1. La2CuScO6 in P4mm: ML-r²SCAN+U predicted bandgap 0.88 eV
2. SnSi$_5$ in P$\bar{1}$, No. 2: ML-r²SCAN predicted bandgap 0.28 eV
3. K$_5$Li$_{15}$Ag$_{24}$Ir$_{16}$ in P2, No. 3: ML-r²SCAN predicted bandgap 0.00 eV
4. Ag$_2$GeF$_6$ in P$\bar{3}$m1, No. 164: ML-r²SCAN+rVV10 predicted bandgap 2.42 eV